Rough figures, taken from calculations and perturbed at random

We ran approximate HSE06 on Ti on Hf's site next to interstitial O in monoclinic HfO2 and found that its binding energy when E_F lies at the host's own trapped hole's level is 0.09 eV.